Machine-learning estimates, not calculations

compound & space group & system & functional & remark & result \\
\hline
α-quartz SiO2 & - & As on O's site next to interstitial F & surrogate HSE06 & shallow levels aren't counted & location of ε(+3/+2) above the valence band edge 0.23 eV \\
wurtzite AlN & - & complex of the Cr interstitial and a single Be interstitial at nearest-neighbour separation & ML-estimated HSE06 & - & binding energy for Be_i(+2) + Cr_i(+1) → Be_i–Cr_i(+3) -0.75 eV \\
bulk 2H-WS2 & - & single Cu interstitial and substitutional Ag on the W site side by side & ML-estimated HSE06 & - & binding energy for Ag_W(-1) + Cu_i(+1) → Ag_W–Cu_i(0) 0.85 eV \\
SiC & F-43m & Nb migration by the vacancy mechanism, 3C, on Si's site, paired with a vacancy of Si, charge -1 & ML-estimated r2SCAN & - & migration barrier 4.42 eV \\
β-Si3N4 & - & complex of Al on the Si site and Sb substituting for Si & surrogate HSE06 & - & complex binding energy, Al_Si(-1) + Sb_Si(+1) → Al_Si–Sb_Si(0) 0.59 eV \\
β-Ga2O3 & - & Sb on Ga's site next to Ti on Ga's site & surrogate HSE06 & shallow levels aren't counted & +3/+2 level relative to the VBM 2.94 eV \\
monoclinic HfO2 & - & complex of Al at a site normally held by Hf and interstitial Cu at nearest-neighbour separation & estimated HSE06 & - & binding energy (positive if they attract) (Fermi level at mid-gap) 1.09 eV \\
cubic GaP & - & vacant Ga site next to Se at a site normally held by P & ML-HSE06 & - & pair binding energy (Se_P(+1) + v_Ga(-3) → Se_P–v_Ga(-2)) 1.75 eV \\
monoclinic ZrO2 & - & carbon replacing a zirconium atom next to interstitial zirconium & ML-estimated HSE06 & shallow levels aren't counted & transition level above valence band (+4/+2) 2.76 eV \\
BN & - & Cu in interstitial configuration, q = +2, hexagonal & ML-predicted r2SCAN & - & kinetic barrier to long-range diffusion 0.23 eV \\
C & Fd-3m & Cu on C's site next to interstitial H & estimated HSE06 & - & neutral binding energy 3.22 eV \\
hexagonal La2O3 & - & complex of Ni at an interstitial site and Si substituting for La at nearest-neighbour separation & ML-estimated HSE06 & shallow levels aren't counted & ε(+2/+1) referenced to the valence band edge 2.73 eV \\
B1 MgO & - & Li on Mg's site next to Sn on Mg's site & ML-predicted HSE06 & shallow levels aren't counted & transition level above valence band (+1/-1) 4.95 eV \\
InGaZnO4 & P2/m & nearest-neighbour pair of the B_Zn substitutional defect and the Zn-on-O substitution, an ordered alloy & ML-estimated HSE06 & shallow levels aren't counted & 0/-1 level relative to the VBM 2.35 eV \\
Hf0.5Zr0.5O2 in hafnia's polar orthorhombic form, with Hf and Zr in alternate (001) planes & - & interstitial Li paired with the Fe interstitial at nearest-neighbour distance & ML-estimated HSE06 & shallow levels aren't counted & position of the +1/-1 level above the VBM 5.07 eV \\
InP & - & interstitially diffusing Ar carrying total charge +2, zinc-blende & ML-r2SCAN & - & migration barrier 1.31 eV \\
wurtzite GaN & - & Si atom occupying a Ga site paired with a Cl interstitial & estimated HSE06 & shallow levels aren't counted & transition level above valence band (+1/0) 2.13 eV \\
α-Al2O3 & - & As-on-Al substitution in the first coordination shell of one Na atom in place of a host Al atom & ML-HSE06 & shallow levels aren't counted & transition level for 0/-2 relative to the VBM 4.74 eV \\
HfSiO4 & I41/amd & single Mo atom replacing Hf and one In atom in place of a host Si atom side by side & ML-estimated HSE06 & shallow levels aren't counted & -3/-4 level below the conduction band minimum 0.19 eV \\
bixbyite In2O3 & - & F atom occupying an O site paired with Ga in place of one O atom & ML-estimated HSE06 & - & binding energy of the neutral pair 1.15 eV \\
silicon & - & +3 state of the Sb interstitial & ML-estimated HSE06 & - & migration barrier 1.51 eV \\
zinc-blende GaAs & - & substitutional C on the As site paired with substitutional W on the Ga site at nearest-neighbour distance & estimated HSE06 & - & fixed-charge binding energy (q = 0) 0.43 eV \\
ZnTe & F-43m & Cd on Zn's site next to interstitial Co & ML-HSE06 & shallow levels aren't counted & 0/-1 level, VBM-referenced 2.17 eV \\
fluorite CeO2 & - & nearest-neighbor pair of potassium on the cerium site and a calcium atom occupying a cerium site & ML-HSE06 & shallow levels aren't counted & -3/-5 thermodynamic level (from VBM) 1.76 eV \\
Sc2O3 & Ia-3 & Mo_int carrying total charge +6, bixbyite & ML-r2SCAN & - & kinetic barrier to long-range diffusion 2.38 eV \\
Co & P63/mmc & vacancy-mediated S diffusion, hcp, on Co's site, paired with a vacancy of Co & estimated r2SCAN & - & activation energy for migration 0.81 eV \\
2H-MoS2 & P63/mmc & Al on Mo's site next to F on S's site & ML-HSE06 & shallow levels aren't counted & thermodynamic 0/-1 level above the valence band 0 eV \\